Wherever a method is named below, the value is a machine-learned estimate of what it would give, not a calculation or measurement. Some random noise has been added.

Here the binding energy (cost of moving the two defects far apart, all species neutral) for a single C atom replacing Ca immediately neighbouring a single Ti interstitial in fluorite CaF2 is given by estimated HSE06 as 4.5 eV.
As for the Os(0001)/tetragonal zirconia-type ZrO2(101) interface after the addition of H at a dose of 2.2e14 cm^-2 (remark: not checked against measurements), the relaxed film-substrate work of separation with estimated r2SCAN comes out at 1.04 J/m2.
We consider an extra Ag atom between lattice sites attached to the vacancy-centred Mg4V cluster in silicon (remark: all defects neutral), for which the estimated HSE06 interstitial trapping energy is 3.3 eV.
Note that the estimated r2SCAN+rVV10 relaxed work of separation (impurity left on the energetically preferred surface) for Ag(001) bonded to C40-type TaSi2(11-21) with O impurities at 3.5e14 cm⁻² in between (remark: this method has passed no lab check, and failed one on pairs that react) is 1.4 J/m².
If estimated HSE06 is used for the nearest-neighbour configuration of Ni at an interstitial site and Sc occupying one Si site in SiGe, ordered as zinc blende (the real alloy is random), the resulting pair binding energy (energy of the isolated neutral defects minus that of the neutral pair) is 0.86 eV.
System: a defect pair in zinc-blende BAs with the N-on-As substitution next to a single vanadium interstitial (remark: all defects neutral); functional: estimated HSE06; defect-pair binding energy: 1.9 eV.
